Machine-learning estimates, not calculations

At the ML-estimated HSE06 level, the complex formed by As replacing Al and Si replacing Al in α-alumina [R-3c] shows a binding energy E_b for As_Al^• + Si_Al^• -> (As_Al–Si_Al)^•• (isolated defects minus complex) of -0.27 eV.
According to estimated HSE06, the complex formed by Hf replacing Ti and H at an interstitial site in anatase (titanium dioxide) has a binding energy E_b for Fermi energy at mid-gap (isolated defects minus complex) of -0.09 eV.
At the surrogate HSE06 level, the complex formed by I on a lattice site and N on a lattice site in germanium shows a binding energy E_b for I_Ge^•• + N_Ge^× -> (I_Ge–N_Ge)^•• (isolated defects minus complex) of 2.35 eV.
According to ML-predicted HSE06, the complex formed by Fe replacing Al and Mn replacing Al in aluminum nitride has a binding energy E_b for Fe_Al^× + Mn_Al′ -> (Fe_Al–Mn_Al)′ (isolated defects minus complex) of 0.29 eV.
At the ML-HSE06 level, the complex formed by Co at an interstitial site and Na at an interstitial site in rutile germanium dioxide [P42/mnm] (remark: shallow levels aren't counted) shows an ε(0/2+) − E_v of 3.65 eV.
According to ML-predicted HSE06, S migration by the interstitial mechanism in ZrO2 [P21/c] (monoclinic, charge 0) has a migration barrier of 1.68 eV.
According to ML-estimated HSE06, the complex formed by S replacing C and Be at an interstitial site in β-silicon carbide has a binding energy E_b for S_C^•• + Be_i^•• -> (S_C–Be_i)^•••• (isolated defects minus complex) of -1.89 eV.
At the ML-estimated HSE06 level, the complex formed by B replacing Sn and Zr replacing Sn in rutile tin dioxide shows a binding energy E_b for B_Sn′ + Zr_Sn^× -> (B_Sn–Zr_Sn)′ (isolated defects minus complex) of 0.27 eV.
At the ML-predicted HSE06 level, the complex formed by Be replacing Zn and Mg replacing Zn in zinc telluride shows a binding energy E_b for Fermi energy at mid-gap (isolated defects minus complex) of 0.08 eV.
At the ML-estimated HSE06 level, the complex formed by Zr replacing In and H at an interstitial site in indium phosphide shows a binding energy E_b for Zr_In^• + H_i′ -> (Zr_In–H_i)^× (isolated defects minus complex) of 0.79 eV.
At the ML-estimated HSE06 level, Re on Ca's site next to Sn on Ca's site in CaF2 [Fm-3m] shows a binding energy E_b for Re_Ca^• + Sn_Ca^•• -> (Re_Ca–Sn_Ca)^••• (isolated defects minus complex) of -0.19 eV.
According to ML-HSE06, Sb on Si's site next to interstitial F in zinc-blende SiGe [F-43m] (an ordered alloy) has a binding energy E_b for Fermi energy at the conduction band edge (isolated defects minus complex) of 0.41 eV.
At the ML-estimated HSE06 level, As on La's site next to a vacancy of O in hexagonal La2O3 [P-3m1] shows a binding energy E_b for As_La^× + Va_O^•• -> (As_La–Va_O)^•• (isolated defects minus complex) of 0.69 eV.
According to ML-HSE06, Va_Ga-mediated B_Ga diffusion in gallium antimonide (-1 charge state) has a migration barrier of 2.16 eV.
At the estimated HSE06 level, migration of the W interstitial in bulk 2H-molybdenum disulfide (+2 charge state) shows a migration barrier of 1.37 eV.
According to ML-estimated HSE06, the complex formed by a vacant O site and vanadium at an interstitial site in β-gallium oxide [C2/m] has a binding energy E_b for Fermi energy at mid-gap (isolated defects minus complex) of -0.96 eV.
According to ML-estimated HSE06, the complex formed by Lu replacing Hf and N at an interstitial site in monoclinic hafnium oxide (remark: shallow levels aren't counted) has an ε(4-/2-) − E_v of 3.92 eV.
According to estimated HSE06, the complex formed by C replacing Ga and Cu at an interstitial site in gallium nitride has a binding energy E_b for Fermi energy at mid-gap (isolated defects minus complex) of 0.85 eV.
At the ML-predicted HSE06 level, Au on Si's site next to Pt on Si's site in diamond cubic Si [Fd-3m] shows a binding energy E_b for Au_Si′ + Pt_Si^× -> (Au_Si–Pt_Si)′ (isolated defects minus complex) of 1.59 eV.
According to ML-estimated HSE06, Al on Zn's site next to Si on In's site in InGaZnO4 [P2/m] (an ordered alloy) has a binding energy E_b for Al_Zn^• + Si_In^• -> (Al_Zn–Si_In)^•• (isolated defects minus complex) of -0.19 eV.
According to surrogate HSE06, the complex formed by Al replacing Ti and Lu replacing Sr in antiferrodistortive strontium titanate has a binding energy E_b for Al_Ti′ + Lu_Sr^• -> (Al_Ti–Lu_Sr)^× (isolated defects minus complex) of -0.09 eV.
According to ML-estimated HSE06, Al on Si's site next to Be on Si's site in beta-Si3N4 [P63/m] has a binding energy E_b for neutral pair from neutral constituents (isolated defects minus complex) of 0.6 eV.
At the ML-r2SCAN level, As migration by the vacancy mechanism in ZnS [F-43m] (zinc-blende, on S's site, paired with a vacancy of S, charge +1) shows a migration barrier of 1.87 eV.
At the ML-HSE06 level, the complex formed by Si on a lattice site and N at an interstitial site in carbon [Fd-3m] (remark: shallow levels aren't counted) shows an ε(0/1+) − E_v of 1.77 eV.
According to ML-HSE06, the complex formed by S replacing O and Co at an interstitial site in sinoite (disilicon dinitride oxide) (remark: shallow levels aren't counted) has an ε(1-/0) − E_v of 4.86 eV.
According to estimated HSE06, interstitial H next to interstitial N in α-quartz SiO2 [P3221] has a binding energy E_b for H_i^• + N_i′ -> (H_i–N_i)^× (isolated defects minus complex) of 3.59 eV.
At the ML-predicted HSE06 level, the complex formed by Br replacing O and Mn at an interstitial site in magnesium oxide (remark: shallow levels aren't counted) shows an ε(0/1+) − E_v of 5.51 eV.
At the ML-estimated HSE06 level, the complex formed by As replacing P and B replacing Ga in gallium phosphide shows a binding energy E_b for neutral pair from neutral constituents (isolated defects minus complex) of 0.15 eV.
At the ML-estimated HSE06 level, In on Ce's site next to P on O's site in ceria (CeO2) [Fm-3m] shows a binding energy E_b for neutral pair from neutral constituents (isolated defects minus complex) of 2.79 eV.
At the estimated HSE06 level, the complex formed by Be replacing Al and P replacing Al in aluminum arsenide shows a binding energy E_b for Fermi energy at the valence band edge (isolated defects minus complex) of 0.7 eV.
According to surrogate HSE06, the complex formed by W replacing Hf and a vacant O site in ordered Hf0.5Zr0.5O2 [Pc] (an ordered alloy) has a binding energy E_b for W_Hf′′′ + Va_O′ -> (W_Hf–Va_O)′′′′ (isolated defects minus complex) of 1.53 eV.
According to ML-r2SCAN, Va_Se-mediated S_Se diffusion in zinc selenide (+1 charge state) has a migration barrier of 1.9 eV.